A fitted model's guesses for materials that may not exist:

Rb2BaBr4 in Pnma by ML-r2SCAN+SOC -> band gap Eg including spin-orbit coupling (r2SCAN) 4.90 eV
LaIF2 in P2_1/m, no. 11 by ML-r2SCAN+SOC -> band gap Eg including spin-orbit coupling (r2SCAN) 3.25 eV
ZnMgSrAsP in Cmc2_1, no. 36 by ML-r2SCAN+SOC -> band gap Eg including spin-orbit coupling (r2SCAN) 1.21 eV
Tl14Lu3C14O32 in P3, no. 143 by ML-r2SCAN+SOC -> band gap Eg including spin-orbit coupling (r2SCAN) 0.45 eV
PaSn2Tl3S6 in C2/m, no. 12 by ML-r2SCAN+SOC -> band gap Eg including spin-orbit coupling (r2SCAN) 1.13 eV
BaLiCs2Br5 in Cmc2_1, no. 36 by ML-r2SCAN+SOC -> band gap Eg including spin-orbit coupling (r2SCAN) 4.70 eV
Ru3Te2Se7Br10 in P-1, no. 2 by ML-r2SCAN+SOC -> band gap Eg including spin-orbit coupling (r2SCAN) 0.97 eV
AgLa3GeSe7 in P6_3, no. 173 by ML-r2SCAN+SOC -> band gap Eg including spin-orbit coupling (r2SCAN) 1.63 eV
Tl2SnBr8 in C2/m by ML-r2SCAN+SOC -> band gap Eg including spin-orbit coupling (r2SCAN) 1.30 eV
C7H8BBrO3 in P-1 by ML-r2SCAN+SOC -> band gap Eg including spin-orbit coupling (r2SCAN) 3.52 eV
CdCu2O4 in I4_1/a, no. 88 by ML-r2SCAN+SOC -> band gap Eg including spin-orbit coupling (r2SCAN) 0.74 eV
HgCaSrAs2 in Cmc2_1, no. 36 by ML-r2SCAN+SOC -> band gap Eg including spin-orbit coupling (r2SCAN) 0.45 eV
AgTl6I2Br3 in C2/m, no. 12 by ML-r2SCAN+SOC -> band gap Eg including spin-orbit coupling (r2SCAN) 1.43 eV
LuVGa2Bi3PO14 in P-1 by ML-r2SCAN+SOC -> band gap Eg including spin-orbit coupling (r2SCAN) 2.86 eV
Pb2CdCr3CaCl17 in C2/m, no. 12 by ML-r2SCAN+SOC -> band gap Eg including spin-orbit coupling (r2SCAN) 0.46 eV
Cd4V4Li3O15F in P2_1, no. 4 by ML-r2SCAN+SOC -> band gap Eg including spin-orbit coupling (r2SCAN) 3.45 eV
Gd2O2Se in P6_3/mmc, no. 194 by ML-r2SCAN+SOC -> band gap Eg including spin-orbit coupling (r2SCAN) 2.20 eV
TiLiCsTe3 in C2/c, no. 15 by ML-r2SCAN+SOC -> band gap Eg including spin-orbit coupling (r2SCAN) 0.45 eV
C22H12F8Br6CoO2 in P-1, no. 2 by ML-r2SCAN+SOC -> band gap Eg including spin-orbit coupling (r2SCAN) 1.87 eV
vacancy-ordered double perovskite PtRb2I6 by ML-r2SCAN+SOC -> band gap Eg including spin-orbit coupling (r2SCAN) 0.34 eV
C8H7CuIP3 in P-1 by ML-r2SCAN+SOC -> band gap Eg including spin-orbit coupling (r2SCAN) 1.83 eV
Ga2Cd2Sc2Rb2O9 in P2_1/c, no. 14 by ML-r2SCAN+SOC -> band gap Eg including spin-orbit coupling (r2SCAN) 2.73 eV
BiLaSr4Te4 in I4/m, no. 87 by ML-r2SCAN+SOC -> band gap Eg including spin-orbit coupling (r2SCAN) 0.75 eV
C8H8N2F2 in C2/m, no. 12 by ML-r2SCAN+SOC -> band gap Eg including spin-orbit coupling (r2SCAN) 4.28 eV
Cs2RbAsO4 in Imm2 by ML-r2SCAN+SOC -> band gap Eg including spin-orbit coupling (r2SCAN) 3.99 eV
Sr4Cd2O7 in P21/c by ML-r2SCAN+SOC -> band gap Eg including spin-orbit coupling (r2SCAN) 1.66 eV
NiScAs in F-43m, no. 216 by ML-r2SCAN+SOC -> band gap Eg including spin-orbit coupling (r2SCAN) 0.49 eV
V2ThBeO8 in P-3m1, no. 164 by ML-r2SCAN+SOC -> band gap Eg including spin-orbit coupling (r2SCAN) 3.40 eV
MoNd2O6 in P2_1/c, no. 14 by ML-r2SCAN+SOC (remark: 4f levels left out) -> band gap Eg including spin-orbit coupling (r2SCAN) 2.73 eV
CsSbO2 in P1 by ML-r2SCAN+SOC -> band gap Eg including spin-orbit coupling (r2SCAN) 2.87 eV
YCsF4 in P6_1, no. 169 by ML-r2SCAN+SOC -> band gap Eg including spin-orbit coupling (r2SCAN) 7.53 eV
RbThAs2PtAuS3 in Cmcm, no. 63 by ML-r2SCAN+SOC -> band gap Eg including spin-orbit coupling (r2SCAN) 0.30 eV